# Values estimated by a neural network

Task: estimate the ML-r²SCAN result for Ir3NiCa2Ge4 in P-4m2, #115.
Answer: ħω_p 3.88 eV

Q: What does ML-r²SCAN give for Cu3PdLa2Sb4 in P-4m2, #115?
A: The ħω_p is 4.06 eV.